Estimates, from a fitted model

compound | ML-estimated band gap [electron-volts]
Ag5PSe4Cl2 [Amm2], 2.27
HgDy2O4, 3.42
Li3.6Cr1.4TeO6, 2.66
Bi1.2La0.8S3, 1.10
Cs3AlI2O10, 3.88
Al2Mg3Ge3As8, 1.62
Sb2Se2.81S0.19, 1.16
MoS0.03O2.97, 2.82
TlSmO1.5Te0.5, 1.79
GaAs0.17P0.83, 2.13
ScCuZr2Se6, 0.74
BiFe2VO6, 1.63
Ga2Si3Ag2GeTe12, 0.83
CsK2Cr3Sb4, 0.41
Al0.79Ga0.21P, 2.45
Ca3LaP3, 1.09
Sn3CdRb2Te8, 1.14
Ca2TaInS6, 1.64
Ir0.5Co0.5O2, 0.68
Mn0.92Ni0.08Al2Te4, 1.91
CrNiS4, 0.50
Ag2Mg2S3O12, 5.25
HgLiPS4, 2.94
AgYS2 [P-421m], 2.42
Zn1.25Cd3.75Te3Se2, 1.57
KSbTe2 [Fm-3m], 0.51
MgCu2TeO6, 2.58
SmHg3Ge3H3O12, 3.30
InCuTe0.06Se1.94, 0.99
BaZn0.1Pd0.9F4, 3.06
Na3S, 2.50
SmSCl, 2.92